{"compound": "amorphous Si44Hf37Mg19 oxide", "method": "ML-r2SCAN with HSE06's shift", "remark": "a learned potential made the glass; this method failed a lab check", "predicted Tauc band gap [eV]": 6.1}
{"compound": "TlDyO2 (thallium dysprosium oxide)", "space_group": "R-3m", "method": "ML-r2SCAN+rVV10", "mh* [mₑ]": 0.6}
{"compound": "CdO4Sb2", "space_group": "P42/mbc", "system": "substitutional F on the O site (F_O)", "method": "ML-DFT-HSE06", "remark": "further charges may be stable", "(+/0) defect level above the top of the valence band [eV]": 3.2}
{"compound": "K2CdTi2O8·2H2O(1-12)", "space_group": "P-1", "system": "from the bulk band edges", "method": "ML-DFT-r2SCAN", "ionisation energy [eV]": 5.8}
{"compound": "PbHfO3/BaHf0.75Ti0.25O3 heterostructure, (001) orientation, at the in-plane lattice constant of Sr0.5Ca0.5HfO3", "method": "an ML model of a dielectric-dependent hybrid+SOC", "remark": "this method failed a lab check", "conduction band step from the first layer to the second layer [eV]": 0.1}
{"compound": "Lu3Si5/BeTe(001) contact", "method": "ML-DFT-r2SCAN", "interface energy per unit area [J m-2]": 0.1}
{"compound": "SrRhGe2 (strontium rhodium germanide)", "space_group": "Cmcm", "method": "ML-DFT-r2SCAN", "ħω_p [eV]": 4.6}
{"compound": "CaS(100) [Fm-3m] on a RbI(100) [Fm-3m] substrate", "method": "ML-r2SCAN+rVV10", "remark": "this method failed a lab check", "work of separation [J m-2]": 0.3}
{"compound": "ZnSTe (Te content 56.25%)/InAlAs (In content 50%) heterostructure, (001) orientation, at the in-plane lattice constant of ZnSe", "method": "ML-HSE06+SOC", "remark": "this method failed a lab check", "conduction band step from the first layer to the second layer [eV]": -0.4}
{"compound": "intermetallic Pr3Er2Ag5Pb5", "space_group": "P63mc", "method": "ML-DFT-r2SCAN", "formation energy per atom [eV atom⁻¹]": -0.5}
{"compound": "melt-quenched amorphous 65.8SiO2–28.9Y2O3–5.4Al2O3 (mol%)", "method": "ML-DFT-r2SCAN", "remark": "a learned potential made the glass", "predicted band gap including tail states [eV]": 4.7}
{"compound": "Zr5CrSb2 (zirconium chromium antimonide)", "space_group": "Cmcm", "method": "ML-r2SCAN+rVV10", "modulus of rigidity [GPa]": 54}
{"compound": "LaIrBe", "space_group": "P4/nmm", "system": "(001) surface", "method": "ML-r2SCAN+rVV10", "γ_surf [J m-2]": 0.5}
{"compound": "Ba2La2O12PtTe2(01-15)", "space_group": "R-3", "system": "from the bulk band edges", "method": "ML-DFT-HSE06", "ionisation energy [eV]": 5.8}
{"compound": "β-In0.25Ga1.75O3/β-Al0.75In0.5Ga0.75O3 on β-Al1.25In0.5Ga0.25O3(−201)", "method": "an ML model of a dielectric-dependent hybrid+SOC", "remark": "this method failed a lab check", "valence band step from the second layer to the first layer [eV]": -0.1}
{"compound": "Gd3Pd2In3", "space_group": "P-62m", "method": "ML-DFT-r2SCAN", "modulus of rigidity [GPa]": 32}